{"compound": "triclinic GaIrCe", "space_group": "P1", "method": "ML-r2SCAN", "DOS at EF [per eV per atom]": 0.88}